Approximate values from a learned model for possibly hypothetical materials

| formula | functional | remark | ideal work of separation [J m⁻²] |
|---|---|---|---|
| P-31c Ti6O(10-10) on P6/mmm FeSn(0001) | ML-r2SCAN+rVV10 | this method failed a lab check | 4.00 |